Estimates, from a fitted model

# ML-estimated bandgap [eV]; ML-estimated formation energy [eV/atom]; ML-estimated shear modulus [GPa]
ScBa8As4SbO22, 4.56 -2.71 37.0
MgAu10C4S2, 1.37 0.26 20.3
SnNa4Te3, 1.61 -0.80 9.5
Cu2Ti4Rb2O9, 2.05 -2.61 48.7
Tl0.9In0.93Sn0.07Se2, 1.57 -0.56 14.0
Co0.85Ru0.15As2, 0.35 -0.30 94
Mg0.95Ga0.05P0.05S0.95, 4.25 -1.63 45.4
CsSmSnSe4 (P212121), 1.96 -1.34 11.4
NiO2N0.98Br0.02Cl3, 2.95 -0.51 10.0
Cd3Be2K2H12, 4.02 -0.10 13.4
Mn1.9Cd0.1P2O7, 5.59 -2.48 49.9
AlScBa2Te5, 1.33 -1.48 17.4
Er0.05Hg0.95O, 2.27 -0.65 17.0
YbVO1.6Se2.4, 0.63 -1.91 22.5
Nb2Ta2SrO11, 3.52 -3.09 44.6
RbAlCl2O7, 7.82 -0.99 16.6